Estimates, from a fitted model

Table. ML-estimated static dielectric constant.
SmPrS3, 20.6
Al2Sc2O7, 15.1
Nb2ZrZnO8 (#13), 25.6
MnCuTeS6 (#102), 12.9
Cu2ZnTa2Ca4O12, 21.4
Ba2YbNbLa0.0144Ce0.0036O6.036, 34.6
ReLi3O5, 12.4
SbCON, 11.1
TiNbLuO6, 24.4
SnGdAsO, 31.6
Y2EuIO4 (#123), 14.7
TiTbSi2PO10, 9.4
MgCa2Ge2O7, 12.8
Yb2Sr3B4O12 (#33), 11.1
YHoO3, 17.1
TaZrDyO6, 25.4
Co2LuO4, 11.9
Ti3BaGeO9, 29.0
Cu3SiO2(PO4)2, 6.8
Ba2Co(MoO3)3, 16.3
F9In5, 13.4
Fe2SrSm2O7, 26.0
PbRu2SrSe6, 22.8
Ba2B0.99La0.01NbCe0.016O6.032, 23.8